Estimates, from a fitted model

For each compound: ML-estimated electron effective mass [m₀]; ML-estimated bulk modulus B [gigapascals]; ML-estimated bandgap [eV]; ML-estimated heat of formation [eV/atom]; ML-estimated highest phonon frequency [cm⁻¹]
germanium carbide (GeC) 0.376, 200, 2.58, 0.12, 772
Cd₀.₈₀₅Ca₀.₃₄₅Sc₁.₇Sn₀.₁₅O₄ 0.57, 160, 4.63, -3.14, 692
SmTeBr 0.83, 27, 1.83, -1.85, 175
In₃AlAs₄ 0.0501, 63, 0.95, -0.37, 349
Cd₂MgSe₃ 0.170, 51, 2.53, -0.96, 281
Ag₉InSe₆ 0.150, 54, 0.74, -0.23, 224
GaAs₀.₂₆Sb₀.₇₄ 0.0391, 60, 0.66, -0.25, 249
Mn0.66Sn0.34O 0.80, 68, 2.24, -1.77, 526
ZnMg₅Te₆ 0.213, 40, 3.09, -0.99, 282
Ba₀.₉₂Sr₀.₀₈I₂ (space group P3̄m1) 0.53, 20, 5.25, -2.07, 109
SmDySe₃ (space group Pnma) 0.60, 69, 1.50, -2.12, 210
Ga₅AgS₈ 0.262, 49, 2.89, -0.85, 404
Cd₁.₁₁₅₅Fe₁.₇Mn₀.₀₃₄₅O₄Sn₀.₁₅ 7.9, 160, 2.03, -1.61, 686
SrO3 1.33, 70, 3.74, -1.64, 946
Mg₄KP₃ 0.462, 39, 1.87, -0.81, 355
Cu₀.₀₄₆Cd₁.₁₀₄In₁.₇Sn₀.₁₅O₄ 0.223, 160, 3.20, -1.72, 648
Al₀.₈₆PSc₀.₁₄ 0.52, 80, 2.16, -0.85, 476
BaSc3S3F5 1.16, 73, 3.04, -3.38, 489
Os0.9Cu0.1Si0.9 1.10, 260, 0.77, -0.37, 482
Zn₂Ge (space group Fm3̄m) 0.154, 72, 0.71, -0.04, 178
CdEu₂Sb₂ (space group Pnma) 0.307, 41, 0.54, -0.97, 160
Pb₀.₉₈Eu₀.₀₂Te (space group Fm3̄m) 0.057, 41, 0.36, -0.39, 34.9
OsInRb₃I₁₀ 3.70, 12, 1.23, -0.87, 201
Zn₀.₈₉Cd₀.₁₁Te 0.121, 49, 2.18, -0.59, 190